{"compound": "intermetallic Ni₃Mo", "space_group": "P4/ncc", "method": "ML-r²SCAN", "unscreened plasma frequency [eV]": 4.60}
{"compound": "In2GeS4", "space_group": "Pnma", "system": "(001) surface, from the bulk band edges", "method": "ML-r²SCAN+rVV10", "VBM depth below vacuum [eV]": 5.85}
{"compound": "barium hexafluorosilicate (BaSiF₆)", "space_group": "R3̄m", "system": "(112̄0) surface plane, from the bulk band edges", "method": "ML-HSE", "VBM depth below vacuum [eV]": 10.33}
{"compound": "SrMg₂N₂(0001) (P3̄m1) on top of CrN(100) (Fm3̄m)", "method": "ML-r²SCAN+rVV10", "remark": "this method failed a lab check", "work of separation [J m-2]": 2.08}
{"compound": "ScNi₃Si₂ (scandium nickel silicide)", "space_group": "Pmmn", "method": "ML-r²SCAN", "predicted band-gap energy [eV]": 0.00}
{"compound": "intermetallic Co₁₆Ni₁₃", "space_group": "I4̄3m", "method": "ML-r²SCAN", "formation enthalpy [eV/atom]": 0.03}
{"compound": "Ca3S2Se", "space_group": "Immm", "method": "ML-r²SCAN+rVV10", "bulk modulus B0 [GPa]": 60}
{"compound": "YSiBO₅", "space_group": "P3₁", "method": "ML-r²SCAN", "high-frequency dielectric constant ε∞ (r2SCAN)": 3.21}
{"compound": "amorphous Ge25As5Se70", "method": "ML-r²SCAN", "remark": "a learned potential made the glass", "static dielectric constant": 8.0}
{"compound": "Rb₃TlSc₂Se₆ (rubidium thallium scandium selenide)", "space_group": "C2/c", "system": "(150) surface plane", "method": "ML-r²SCAN", "γ_surf [J m-2]": 0.26}
{"compound": "monolayer phosphorene on HfSiS", "method": "ML-r²SCAN+rVV10", "unrelaxed work of separation W_sep [J m-2]": 0.31}
{"compound": "amorphous Zr79Na11Al10 oxynitride with 63% N", "method": "ML-r²SCAN+rVV10", "remark": "a learned potential made the glass", "formation energy [eV/atom]": -2.25}
{"compound": "intermetallic Pt₄Zn₃Sn (116) surface", "space_group": "I4/mmm", "method": "ML-r²SCAN", "γ_surf [J m-2]": 1.22}
{"compound": "amorphous Hf58Si22Zr20 oxynitride with 22% N", "method": "ML-r²SCAN with HSE06's shift", "remark": "a learned potential made the glass; this method failed a lab check", "predicted Tauc bandgap Eg [eV]": 3.98}
{"compound": "Na5TaO5", "space_group": "C2/m", "system": "neutral O vacancy, O-rich", "method": "ML-r²SCAN", "formation energy [eV]": 5.81}
{"compound": "LiSnCoF₆ (lithium tin cobalt fluoride)", "space_group": "P2₁/c", "method": "ML-r²SCAN+U", "remark": "without LO-TO splitting", "top zone-centre optical mode [cm^-1]": 540}